ML-r2SCAN predicts that Ba₂Zn(VO₄)₂ [No. 12] (temp. 300 K) has a median τ_ph (heat carriers) of 3.8 ps.